Estimated by a model fitted to DFT

{"formula": "polar orthorhombic HfO2", "case": "Cd_Hf-V_O complex", "xc": "ML-estimated HSE06", "binding energy (positive if they attract) (Cd_Hf(-2) + v_O(-2) → Cd_Hf–v_O(-4)) [eV]": 0.47}
{"formula": "wurtzite AlN", "case": "extra, interstitial Li atom beside a Mn_Al substitution", "xc": "estimated HSE06", "remark": "shallow levels aren't counted", "transition level above valence band (0/-1) [eV]": 5.53}